ML estimates for possibly hypothetical materials.

- C<sub>13</sub>H<sub>11</sub>BrCuN<sub>3</sub> in Cmc2<sub>1</sub>: ML-r2SCAN+rVV10 Poisson's ratio (μ) 0.33
- Ca-Nb-In compound Ca<sub>4</sub>NbIn<sub>3</sub> in Pmm2: ML-r²SCAN Poisson's ratio (μ) 0.27
- V-Mg-Ag-Sn compound VMg<sub>2</sub>Ag<sub>2</sub>Sn<sub>2</sub> in R-3m: ML-r²SCAN Poisson's ratio (μ) 0.31
- Mg<sub>2</sub>MnCoNi<sub>2</sub>Ir<sub>8</sub> in I4<sub>1</sub>/a: ML-r²SCAN Poisson's ratio (μ) 0.29